formula  space group  functional  remark  result
KLiCeF6  P-3  ML-r²SCAN  -  m_e* (∥ ab) 47 m_e
I41/a SrWO4(001) on P21/c HfO2(11-1)  -  ML-r2SCAN+rVV10  -  interface dipole -0.68 eV
Nb₂LaRb₃O₈  P3̄m1  ML-r²SCAN  -  energy separation to the next conduction band 0.09 eV
PtNiCrMo  Pmmm  ML-r²SCAN  -  Fermi-level spin polarization -4 %
a-P₀.₅₇Fe₀.₁₉B₀.₁₈Hf₀.₀₆  -  ML-r²SCAN  a learned potential made the glass  ⟨CN⟩ 6.9
Sc₄C₃(100) (I4̄3d) covered by Hf(0001) (P6₃/mmc)  -  ML-r2SCAN+rVV10 with HSE06 band edges  this method failed a lab check  Schottky barrier Φ_p 0.37 eV
C16H15BrTb2OS2  P-1  ML-r2SCAN+rVV10  -  energy separation to the next conduction band 0.07 eV
Sc₂NbSbO₈  P4̄2₁m  ML-r²SCAN  -  E_b (electron polaron) 249 meV